Estimates, from a fitted model

For each compound: ML-estimated volume per atom [Å^3]; ML-estimated formation enthalpy [eV atom⁻¹]; ML-estimated highest optical mode frequency [cm⁻¹]; ML-estimated total thermal conductivity [W/(m K)]; ML-estimated modulus of compression [GPa]
MnPd₅O 14.07 -0.50 326 22.7 160
NdGd₃O₆ 15.39 -3.77 603 2.36 140
YbLuNi₄ (F4̄3m, No. 216) 14.73 -0.47 268 17.8 140
Be₃Ca₂F₁₂Rb₂ 14.21 -3.71 833 1.66 38
SrHf₀.₀₂Sn₀.₉₈O₃ 13.07 -2.63 760 4.20 170
PH9PtC3Br2 13.05 -0.21 3169 1.71 12
Pr₁₀Al₅Cl₄ 27.2 -1.11 279 6.9 53
TlV₃Fe₃O₁₂ (P1, No. 1) 13.48 -2.02 924 2.59 80
ScTe8P2H7CS 23.0 -0.19 1998 1.08 15
Hf2InCo2 16.80 -0.42 254 14.7 140
KLa4As3S2O18 14.08 -2.57 1061 2.29 90
ZrCoAs 15.17 -0.93 299 7.8 170
Na₂WH₂O₃Br₄ 20.6 -1.44 2018 0.83 16
NaTlAsHO3 15.59 -1.32 1497 0.83 27
Si₅H₆C₄O₂Br₁₀ 22.3 -0.75 2361 1.79 9
NdAl₁.₅₁Si₀.₄₉ (I4₁/amd, No. 141) 21.9 -0.67 394 14.9 79